Within an ML model of the study of a defect (r2SCAN+rVV10, against HSE06's band edges), a Zn interstitial defect in Al2BiP (space group I-42d, No. 122) (remark: further charges may be stable) is found to have a defect formation energy E_f (E_F at midgap, most favorable chemical potentials) of 2.0 eV.